{"formula": "Rb2AcLa7In2Te8", "sg": "P4/mmm, No. 123", "xc": "ML-r²SCAN+rVV10", "predicted band gap Eg [eV]": 0.0}
{"formula": "Y2Zn2TaN5", "sg": "Cmc21", "xc": "ML-DFT-r2SCAN", "electronic part of the relative permittivity (εel)": 7.1}